Values estimated by a neural network (not calculations)

TeO$_{2}$(101) (paratellurite type)–Sb(0001) interface by ML-r²SCAN+rVV10 (remark: this method failed a lab check) → ideal work of separation (W$_{sep}$) 0.26 J/m^2
Ag$_{4}$(SeO$_{4}$)Te (P2$_{1}$3, No. 198), (100) surface plane, from the bulk band edges by ML-HSE06 → E$_{vac}$ − E$_{VBM}$ 6.80 eV
PtAlGe (F$\bar{4}$3m, No. 216) by ML-r2SCAN → heat of formation -0.69 eV/atom
melt-quenched amorphous (TeO2)0.637(La2O3)0.274(TiO2)0.089 by ML-r²SCAN+rVV10 (remark: a learned potential made the glass) → mass density (ρ) 5.63 g cm⁻³